Output of a DFT surrogate for real and hypothetical materials.

Formula  Space group  Method  Result
LaGeF5  P1  ML-r2SCAN  r2SCAN gap without SOC 4.89 eV
BaPd2PtGa4  R-3m  ML-r2SCAN  σ_abs/V for a small spherical nanoparticle in water at λ = 700–1350 nm 4.70 μm²/μm³